This document contains no calculations or measurements, only machine-learned estimates of what each named method would give. Some random noise has been added.

When Si containing an extra Al atom between lattice sites attached to the Ge4V cluster (remark: all defects neutral) is treated with ML-predicted HSE06, the interstitial trapping energy is about 5.6 eV.
Method: ML-predicted r2SCAN; property: interface segregation energy (referenced to the dopant inside the semiconductor, negative if the best interface site attracts it); structure: one Na atom in an interstitial position at the junction of YSn3 (relaxed from COD 4343790) and Ge(001) (remark: an idealized interface); value: -0.96 eV.
The ML-predicted r2SCAN result for the energy of segregation (dopant at the optimal interface site minus dopant in the semiconductor) of B substituting for Ge at the interface of PdH (relaxed from COD 1539199) on Ge(110) (remark: an idealized interface) is -0.21 eV.
We consider a single B interstitial paired with the Hf-on-Si substitution at nearest-neighbour distance in SiGe, for which the ML-predicted HSE06 binding energy (separated minus paired, all defects neutral) is 1.2 eV.
Density functional theory with ML-predicted r2SCAN puts the dopant segregation energy for an interface between NbGe2 and Si(001) containing interstitial Pt (remark: an idealized interface) at about -2.2 eV.
ML-predicted r2SCAN predicts the segregation energy (dopant energy at the best interface site minus that inside the semiconductor) for Te substituting for Ge located at the Ge(001)/amorphous HfO2 boundary (remark: an idealized interface; a learned potential made the glass) to be -0.97 eV.
With exchange and correlation described by ML-predicted r2SCAN, the segregation energy per atom (most stable interface position minus a position inside the semiconductor) for a substitutional N atom at the plane of contact between Ni and Si(001) (remark: an idealized interface) is -2.7 eV.
For Zn(0001) bonded to rock salt-type LiCl(001) with 0.40 ML of F in between (remark: this method failed a lab check: a work of adhesion's change between two substrates), ML-predicted r2SCAN+rVV10 gives the work of separation after relaxation as 0.5 J/m2.
Estimated interfacial work of separation for the interface between Bi(0001) and GaN(10-10) (wurtzite structure) containing H at 0.57 monolayer coverage (remark: not checked against measurements) (ML-predicted r2SCAN): 0.4 J/m².
We consider a layer of Al3Sc(111) on a substrate of VSi-ended V3Si(001) (A15 structure) with 8.4e14 atoms/cm² of N sandwiched between them (remark: not checked against measurements), for which the ML-predicted r2SCAN work of separation (relaxed separated slabs minus the joined interface, per unit area, with the impurity on its preferred side) is 2.30 J/m2.
Q: What is the ML-predicted r2SCAN dopant segregation energy (positive if the dopant prefers the semiconductor interior to every interface site) for a substitutional S atom where Mo3Ge (A15) meets Ge(110) (remark: an idealized interface)? A: -2.7 eV.
With exchange and correlation described by ML-predicted r2SCAN, the energy of segregation (dopant at the optimal interface site minus dopant in the semiconductor) for interstitial O at the WC/Si(111) interface (remark: an idealized interface) is -0.6 eV.
The ML-predicted r2SCAN segregation energy per atom (most stable interface position minus a position inside the semiconductor) for a single Cr interstitial sitting between the CaSi film and the Ge(001) surface (remark: an idealized interface) is -1.81 eV.
ML-predicted HSE06 | the nearest-neighbour configuration of the Se-on-O substitution and a single Cl interstitial in GeO2 (P3121) | complex binding energy (sum of the two neutral formation energies minus that of the neutral pair) | about 0.7 eV
